Estimated by a model fitted to DFT

Formula & Theory & Remark & Ideal work of separation [J/m^2] \\
\hline
Cr(110) (Im-3m)/TaO2(100) (P4_2/mnm) junction & ML-estimated r²SCAN+rVV10 & - & 2.53 \\
Ta(110) deposited on ThO2(111) & ML-estimated r²SCAN+rVV10 & this method failed a lab check: a work of adhesion's change between two substrates & 1.54 \\